Estimates, from a fitted model

For each compound: ML-estimated average volume per atom [Å³]; ML-estimated formation enthalpy [eV/atom]; ML-estimated temperature of fusion [K]; ML-estimated room-temperature thermal conductivity [W/(m K)]; ML-estimated thermal expansion coefficient [ppm/K]
TmNi2Sn | 16.4 -0.59 1611 14.5 14.1
Ibam Nd2Pd3P5 | 17.6 -0.98 1457 9.4 12.6
CuO4S4Cl2 | 19.4 -0.72 435 1.89 21.2
YbMn4Al3O10 | 11.1 -2.85 1832 4.30 6.9
LiAg3Se2 | 20 -0.44 1089 0.406 23.1
LaMn4Ge3BiSe13 | 25 -0.74 1165 0.77 11.6
Ba4Si6Pb6Cl2O21 | 16.7 -2.58 1508 1.11 13.4
K3AsSe3O | 29 -1.14 770 0.68 33.1
AlCo5Yb5 | 19.3 -0.24 1033 6.3 15.4
NaCu4Mo5O20 | 13.0 -1.67 1206 2.31 10.2
Sc4Cu2.9Ni0.1As6O24 | 12.9 -2.08 1493 3.70 5.4
VCuTe2N3F5 | 17.2 -1.19 571 1.07 20.4
NiZr6Zn15 | 16.3 -0.40 1385 18.1 14.4
Cs3B6H12Se4Br | 17.1 -0.50 587 1.04 29.7
SrCuAs2Te7 | 30 -0.33 762 0.65 16.5
Rb0.1Cs1.9TeBr6 | 36 -1.21 1015 0.412 40.6
P4/mmm Rb2PdI4 | 45 -1.10 718 0.81 44.0
Au0.84Sb0.16 | 18.1 0.01 915 30.5 17.7
Au5In | 17.5 -0.07 1024 70 18.1
H9Ge3SITa2 | 15.2 -0.18 618 1.67 20.2
SnPH5BrO4F | 13.4 -1.31 459 0.88 25.2
Pbcm ZrSe6F6 | 21 -1.65 603 1.17 26.7
Al4Co5As | 12.0 -0.52 1702 36.5 11.4
I5BeC4SeO3F3 | 24 -0.92 460 0.98 26.5